# Properties predicted by machine learning for known or invented materials (not simulated directly)

We ran ML-HSE06 with spin–orbit coupling on Hg0.3125Mg0.6875Te/In0.5625Ga0.4375As0.8125Sb0.1875 on CdTe(001) (remark: this method failed a lab check) and found that its electron barrier from Hg<sub>0.3125</sub>Mg<sub>0.6875</sub>Te into In<sub>0.5625</sub>Ga<sub>0.4375</sub>As<sub>0.8125</sub>Sb<sub>0.1875</sub> is -1.19 eV.